Machine-learning estimates, not calculations

crystal  space group  system  functional  remark  result
low quartz (silica)  -  complex formed by a vacant O site and a Si interstitial  ML-predicted hybrid DFT (HSE06)  -  E_bind for neutral pair from neutral constituents (positive = bound) 1.89 eV
wurtzite zinc oxide  -  complex formed by a substitutional N impurity at the O site and a substitutional Zr impurity at the Zn site  estimated hybrid DFT (HSE06)  -  E_bind for Fermi level in the middle of the gap (positive = bound) 1.34 eV
zinc-blende ZnTe  No. 216  vacancy-mediated Sb diffusion on the Zn sublattice, singly negative  ML-predicted DFT (r2SCAN)  -  migration barrier 1.57 eV
rutile tin dioxide  No. 136  complex formed by a substitutional Ca impurity at the Sn site and a substitutional Ti impurity at the Sn site  estimated hybrid DFT (HSE06)  -  E_bind for Ca_{Sn}′′ + Ti_{Sn}× ⇌ (Ca_{Sn}-Ti_{Sn})′′ (positive = bound) 0.33 eV
In2O3  Ia-3  K migration by the vacancy mechanism, bixbyite, on In's site, paired with a vacancy of In, charge -5  estimated DFT (r2SCAN)  -  migration barrier 2.26 eV
ceria (cerium dioxide)  No. 225  complex formed by a substitutional Sc impurity at the Ce site and a substitutional Y impurity at the Ce site  ML-estimated hybrid DFT (HSE06)  shallow levels aren't counted  (0/−2) defect level above the top of the valence band 1.12 eV
alpha-quartz GeO2  P3121  F on O's site next to Lu on Ge's site  ML-estimated hybrid DFT (HSE06)  -  E_bind for Fermi level at the host's own trapped hole's level (positive = bound) 0.43 eV
Cu2O  Pn-3m  S on O's site next to Y on Cu's site  ML-estimated hybrid DFT (HSE06)  -  E_bind for S_{O}× + Y_{Cu}•• ⇌ (S_{O}-Y_{Cu})•• (positive = bound) 0.01 eV
diamond cubic silicon  No. 227  complex formed by substitutional As and Cr at an interstitial site  ML-predicted hybrid DFT (HSE06)  shallow levels aren't counted  (+2/+1) defect level above the top of the valence band 0.61 eV
β-silicon nitride  No. 176  complex formed by a substitutional Te impurity at the N site and a substitutional Zr impurity at the Si site  estimated hybrid DFT (HSE06)  shallow levels aren't counted  (−1/−2) defect level above the top of the valence band 5.37 eV
zinc-blende InP  F-43m  interstitial Fe next to interstitial H  surrogate hybrid DFT (HSE06)  -  E_bind for Feᵢ• + Hᵢ• ⇌ (Feᵢ-Hᵢ)•• (positive = bound) -0.13 eV
monoclinic ZrO2  P21/c  interstitial K next to interstitial O  ML-predicted hybrid DFT (HSE06)  shallow levels aren't counted  (+2/+1) defect level above the top of the valence band 0.71 eV
ZB gallium arsenide  -  complex formed by a substitutional Se impurity at the As site and Ni at an interstitial site  surrogate hybrid DFT (HSE06)  -  E_bind for Se_{As}• + Niᵢ× ⇌ (Se_{As}-Niᵢ)• (positive = bound) 0.04 eV
4H-silicon carbide  -  complex formed by a substitutional Sc impurity at the C site and a substitutional Ti impurity at the Si site  surrogate hybrid DFT (HSE06)  shallow levels aren't counted  (0/−1) defect level below the bottom of the conduction band 1.32 eV
monoclinic ordered Hf₀.₅Zr₀.₅O₂  No. 7  complex formed by a substitutional C impurity at the Hf site and a substitutional Ca impurity at the Zr site, ordered alloy structure  ML-predicted hybrid DFT (HSE06)  -  E_bind for neutral pair from neutral constituents (positive = bound) 1.63 eV
ZrSiO4  I41/amd  Be on Si's site next to Y on Zr's site  ML-predicted hybrid DFT (HSE06)  shallow levels aren't counted  (0/−1) defect level above the top of the valence band 1.03 eV